At the ML-r²SCAN level, Nd3Al20Ni5Pt2 (C2) shows a bare plasma frequency ωpl of 3.19 eV.